compound & space group & method & remark & result \\
\hline
orthorhombic Na$_3$Li$_3$V$_4$InCuO$_{16}$ & Pca2$_1$ & ML-r2SCAN meta-GGA & - & modulus of elasticity in shear 29.5 GPa \\
LaLuO3/CaHfO3 on KNbO3(001) & - & an ML model of a dielectric-dependent hybrid + SOC & this method failed a lab check & conduction band step from LaLuO$_3$ to CaHfO$_3$ -0.78 eV \\
amorphous As26Ta29Se45 & - & ML-r²SCAN+rVV10 & a learned potential made the glass & formation energy -0.55 eV/atom \\
amorphous Si53Al35Ca12 oxynitride with 17% N & - & ML-r²SCAN+rVV10 & a learned potential made the glass & formation energy -2.75 eV/atom \\